Surrogate-model predictions

estimated hybrid DFT (HSE06) predicts that interstitial vanadium adjacent to lutetium replacing gallium in beta-Ga$_{2}$O$_{3}$ has a binding energy E$_{b}$ (($\mathrm{Lu_{Ga}}$-$\mathrm{vanadium_{i}}$)$^{+}$ formed from $\mathrm{Lu_{Ga}}^{0}$ + $\mathrm{vanadium_{i}}^{+}$, energy cost of separating the pair) of 0.15 eV.

ML-predicted hybrid DFT (HSE06) predicts that N on O's site next to Na on Hf's site in HfZrO4 in Pc (an ordered alloy) has a binding energy E$_{b}$ (($\mathrm{N_{O}}$-$\mathrm{Na_{Hf}}$)$^{2-}$ formed from $\mathrm{N_{O}}^{+}$ + $\mathrm{Na_{Hf}}^{3-}$, energy cost of separating the pair) of 1.02 eV.

estimated hybrid DFT (HSE06) predicts that N on O's site next to Na on Sc's site in cubic Sc2O3 in Ia-3 has a binding energy E$_{b}$ (($\mathrm{N_{O}}$-$\mathrm{Na_{Sc}}$)$^{-}$ formed from $\mathrm{N_{O}}^{+}$ + $\mathrm{Na_{Sc}}^{2-}$, energy cost of separating the pair) of 0.98 eV.

ML-predicted hybrid DFT (HSE06) gives a titanium–phosphorus defect pair ($\mathrm{Ti_{Hf}}$–$\mathrm{P_{O}}$) in monoclinic HfO$_{2}$ in P2$_{1}$/c, monoclinic a binding energy E$_{b}$ (($\mathrm{P_{O}}$-$\mathrm{Ti_{Hf}}$)$^{3-}$ formed from $\mathrm{P_{O}}^{-}$ + $\mathrm{Ti_{Hf}}^{2-}$, energy cost of separating the pair) of -0.19 eV.